Estimates for ideal, clean interfaces

WN(0001) with a Ru₇B₃(0001) overlayer
functional: ML-predicted r2SCAN+rVV10
W_sep: 6.69 J m-2

TlCl(100) with a Ta₂Te₃(201̄) overlayer
functional: ML-predicted r2SCAN+rVV10
remark: this method failed a lab check: work of separation
W_sep: 0.25 J m-2